crystal, functional, remark, result
amorphous Al71Hf29 oxynitride with 24% N, ML-r2SCAN with HSE06's shift, a learned potential made the glass; this method failed a lab check, estimated optical band gap Eg from the Tauc plot 4.44 eV
"junction between In0.625Ga0.375As0.75Sb0.25 and In0.8125Ga0.1875As0.75P0.25, strained to GaSb (001)", ML-HSE06 + SOC, this method failed a lab check, barrier height for holes going from In0.625Ga0.375As0.75Sb0.25 to In0.8125Ga0.1875As0.75P0.25 0.23 eV